Estimated by a model fitted to DFT

{"compound": "zincblende InP", "space_group": "F4̄3m", "system": "Zr interstitial migration, 2+ charge state", "method": "ML-predicted DFT-r2SCAN", "migration barrier [eV]": 1.55}
{"compound": "corundum Al₂O₃", "space_group": "R3̄c", "system": "C interstitial migration, neutral charge state", "method": "estimated DFT-r2SCAN", "migration barrier [eV]": 2.59}
{"compound": "zincblende CdTe", "space_group": "F4̄3m", "system": "S interstitial migration, neutral charge state", "method": "surrogate DFT-r2SCAN", "migration barrier [eV]": 0.55}
{"compound": "BAs", "space_group": "F-43m", "system": "N migration by the interstitial mechanism, zinc-blende, charge 0", "method": "ML-DFT-r2SCAN", "migration barrier [eV]": 1.52}
{"compound": "fluorite-type CaF₂", "space_group": "Fm3̄m", "system": "N interstitial migration, neutral charge state", "method": "estimated DFT-HSE06", "migration barrier [eV]": 0.65}
{"compound": "rocksalt TiN", "space_group": "Fm3̄m", "system": "vacancy-assisted diffusion of substitutional B on N sites", "method": "estimated DFT-r2SCAN", "migration barrier [eV]": 4.28}
{"compound": "4H-SiC", "space_group": "P6₃mc", "system": "vacancy-assisted diffusion of substitutional Hf on C sites, 1- charge state", "method": "ML-predicted DFT-r2SCAN", "migration barrier [eV]": 4.57}
{"compound": "wurtzite BeO", "space_group": "P6₃mc", "system": "vacancy-assisted diffusion of substitutional Zr on Be sites, neutral charge state", "method": "surrogate DFT-r2SCAN", "migration barrier [eV]": 2.43}
{"compound": "bixbyite In₂O₃", "space_group": "Ia3̄", "system": "Ge interstitial migration, 2+ charge state", "method": "surrogate DFT-r2SCAN", "migration barrier [eV]": 1.39}
{"compound": "rhombohedral LiTaO₃", "space_group": "R3c", "system": "Pt interstitial migration, neutral charge state", "method": "surrogate DFT-HSE06", "migration barrier [eV]": 1.27}
{"compound": "β-Ga₂O₃", "space_group": "C2/m", "system": "H interstitial migration, 1- charge state", "method": "ML-DFT-r2SCAN", "migration barrier [eV]": 1.03}
{"compound": "cuprite Cu₂O", "space_group": "Pn3̄m", "system": "Sn interstitial migration, 4+ charge state", "method": "ML-DFT-r2SCAN", "migration barrier [eV]": 1.06}